Predictions of a model fitted to DFT for materials that may not exist (not simulated directly).

Calculations on a-Si–La–Y–O (18.5 at.% Si, 13.8 at.% La, 4 at.% Y and 63.7 at.% O) with ML-DFT-r2SCAN (remark: a learned potential made the glass) yield a formation energy of -3.36 eV per atom.
With ML-r²SCAN+D3, we obtain for a-SbSeS (atomic ratio Sb:Se:S = 23:71:6) (remark: a learned potential made the glass) a formation energy of -0.03 eV per atom.
Calculations on a-GaSbSe (atomic ratio Ga:Sb:Se = 31:2:67) with ML-r²SCAN+D3 (remark: a learned potential made the glass) yield a formation energy of -0.43 eV per atom.
Calculations on a-Si–Y–Al–Sr–O–N (17.1 at.% Si, 14 at.% Y, 6.2 at.% Al, 1.6 at.% Sr, 51.4 at.% O and 9.8 at.% N) with ML-DFT-r2SCAN (remark: a learned potential made the glass) yield a formation energy of -2.99 eV per atom.
Calculations on a-Sr–Si–Ta–O–N (22.8 at.% Sr, 16.2 at.% Si, 4.8 at.% Ta, 34.3 at.% O and 21.9 at.% N) with ML-DFT-r2SCAN (remark: a learned potential made the glass) yield a formation energy of -2.38 eV per atom.
With ML-DFT-r2SCAN, we obtain for a-Ge–Mg–Y–O (16.3 at.% Ge, 14.7 at.% Mg, 8.7 at.% Y and 60.3 at.% O) (remark: a learned potential made the glass) a formation energy of -2.74 eV per atom.
With ML-DFT-r2SCAN, we obtain for amorphous Si52Al30Ti11La7 oxide (remark: a learned potential made the glass) a formation energy of -3.05 eV per atom.
Calculations on a-Si–Sr–O–N (30.1 at.% Si, 10.6 at.% Sr, 36.8 at.% O and 22.6 at.% N) with ML-DFT-r2SCAN (remark: a learned potential made the glass) yield a formation energy of -2.28 eV per atom.
With ML-DFT-r2SCAN, we obtain for a-Al–Ta–Mg–O (17.7 at.% Al, 13.5 at.% Ta, 4.3 at.% Mg and 64.5 at.% O) (remark: a learned potential made the glass) a formation energy of -3.03 eV per atom.
Calculations on amorphous Ge17Si13S56Se14 with ML-r²SCAN+D3 (remark: a learned potential made the glass) yield a formation energy of -0.36 eV per atom.
Calculations on a-AsSbS (atomic ratio As:Sb:S = 37:10:53) with ML-r²SCAN+D3 (remark: a learned potential made the glass) yield a formation energy of -0.07 eV per atom.
Calculations on a-GaSbTeSe (atomic ratio Ga:Sb:Te:Se = 15:14:14:57) with ML-r²SCAN+D3 (remark: a learned potential made the glass) yield a formation energy of -0.24 eV per atom.
Calculations on amorphous Si81Mg19 oxide with ML-DFT-r2SCAN (remark: a learned potential made the glass) yield a formation energy of -2.91 eV per atom.
With ML-r²SCAN+D3, we obtain for a-SiSbSe (atomic ratio Si:Sb:Se = 46:15:39) (remark: a learned potential made the glass) a formation energy of -0.16 eV per atom.
Calculations on As49Ga6S45 glass with ML-r²SCAN+D3 (remark: a learned potential made the glass) yield a formation energy of -0.10 eV per atom.
With ML-DFT-r2SCAN, we obtain for a-Si–Sc–Mg–O (16.9 at.% Si, 12.3 at.% Sc, 9.2 at.% Mg and 61.5 at.% O) (remark: a learned potential made the glass) a formation energy of -3.17 eV per atom.